Estimates, from a fitted model

Columns: ML-estimated cell parameter a [ångströms]; ML-estimated volume per atom [Å^3]
SrSiF6 (R-3m, No. 166) = 7.01 11.9
CsMg0.2W1.8O6 (Fd-3m, No. 227) = 10.75 15.4
Mn23O6 (Fm-3m, No. 225) = 4.645 12.2
CaMn0.1Cd1.9Sb2 (P-3m1, No. 164) = 4.672 28
La0.86Zn0.14MnN3 (R-3c) = 6.93 12.3
AgInSe1.2O0.8 (I-42d, No. 122) = 5.811 21
Pd4Bi4Nb5 (I4/m, No. 87) = 9.10 19.7
Ce3Fe4Cl (I4/mcm) = 6.83 19.5